Output of a DFT surrogate for real and hypothetical materials (not simulated directly):

When W$_{2}$Tc$_{5}$Au$_{2}$ in I4/mmm, tetragonal is calculated with ML-DFT (PBEsol), the incompressibility is 281 GPa.
When ScV$_{63}$ in Fmm2, orthorhombic is calculated with ML-DFT (r2SCAN), the incompressibility is 162 GPa.